At the ML-DFT-r2SCAN level, Br₁₀Cs₂InK₂Tl [P4̄m2] shows a r2SCAN gap without the coupling of 1.5 eV.